Estimated by a model fitted to DFT

{"compound": "CsCl-type TbZn(110) grown on cubic nickel monoaluminide (110)", "method": "ML-estimated r²SCAN+rVV10", "work of separation [J/m²]": 2.6}